* Mg4Ga2Al(010) (space group P-1): ML-r2SCAN surface energy 0.7 J/m2